Estimates, from a fitted model

Each compound, then its ML-estimated E_g [electronvolts]
Rb1.8K0.2TeCl6: 2.51
LiNbSe2O7: 3.80
Ho2(CN2)3: 4.01
Sr3N0.92O0.06Sb0.94Bi0.06: 1.09
Sr2Ta3Se5O18: 4.24
Cs2BaSn3Se8: 2.02
Ca2MgAsP: 1.79
Co2IrF8: 2.11
Al0.9In0.1As0.26Sb0.74: 1.53
Pr3Pb2IO8: 2.81
AgZnP: 0.81
LiTmSe1.96Te0.04: 2.67
Cs2GeZr: 0.95
Na1.97K0.03GeP2Se6: 2.02
MgAg2SnS4: 2.17
K0.02Cu1.98HgGeSe2S2: 1.16
Cs9Mg6Zn2AsCl22: 4.79
LiLaO2: 5.34
MgBi1.9B0.1O6: 1.85
Tl4Cu3Bi9S17: 0.66
Bi4Pd(SO3)4: 2.05
CsGeAuSe3: 1.92
FeAl1.96Co0.04O4: 3.19
Li2Sn0.7Si0.3S3: 3.13